Surrogate-model predictions

crystal; method; remark; work of separation [J/m²]
tetragonal WSi2(110) covered by cubic CoSi2(111); estimated r2SCAN+rVV10; -; 3.05
monoclinic NbTe2(20-1) covered by hexagonal NiAs(10-10); estimated r2SCAN+rVV10; -; 0.47
orthorhombic PbCl2(100) covered by cubic NaCl(100); estimated r2SCAN+rVV10; -; 0.19
cubic Li2Te(111) covered by trigonal SrMg2Bi2(0001); estimated r2SCAN+rVV10; -; 0.96
Immm K2PtS2(001) on Cmc21 Gd3GaO6(110); estimated r2SCAN+rVV10; -; 0.89
cubic LaCd(111) covered by cubic LaTe(100); estimated r2SCAN+rVV10; -; 1.21
tetragonal AgGaS2(101) covered by hexagonal BeO(11-20); estimated r2SCAN+rVV10; -; 0.37
fluorite-type PtIn2(111) covered by cubic SrTl(110); estimated r2SCAN+rVV10; -; 1.48
Pm-3m Pd3Sn(100) on Pbam PbZrO3(100); estimated r2SCAN+rVV10; this method failed a lab check: work of separation; 1.06
Pnma SrHfO3(101) on Cmc21 SrBi2Ta2O9(100); estimated r2SCAN+rVV10; -; 1.94
rhombohedral GaF3(10-14) covered by tetragonal PdHg(101); estimated r2SCAN+rVV10; this method failed a lab check: work of separation; 0.59
rhombohedral Sr2NI(11-20) covered by bcc Cs(110); estimated r2SCAN+rVV10; this method failed a lab check: work of separation; 0.32